Output of a DFT surrogate for possibly hypothetical materials.

LuUO4 (R-3m), Lu vacancy
functional: ML-HSE06
remark: further charges may be stable
transition level above valence band (0/-1): 0.73 eV

Fe1 Ge1 Ti1 (No. 62), (210) face
functional: ML-RPBE
adsorption energy of CH3 by RPBE: 0.38 eV

Rh in Cu at 900 K
functional: ML-r2SCAN
free energy of segregation to grain boundaries: -0.13 eV

Cd26 Ga1 S27 (No. 216)
functional: ML-PBEsol
energy of formation: -0.59 eV per atom

amorphous AsS (atomic ratio As:S = 22:78)
functional: ML-r2SCAN+rVV10
remark: a learned potential made the glass
density: 2.56 g/cm³

Ge1 O4 Ti1 (No. 65)
functional: ML-r2SCAN
mean lattice thermal conductivity with one isotope of each element at 300 K by the Boltzmann equation in r2SCAN: 19.0 W/(m K)

La1 S6 Tl3 (No. 11)
functional: ML-r2SCAN
mean electron mass: 0.32 electron masses

amorphous Si$_{23.5}$W$_{6.7}$Mg$_{4.9}$O$_{51.3}$N$_{13.6}$
functional: ML-r2SCAN+rVV10
remark: a learned potential made the glass
density: 3.72 g/cm³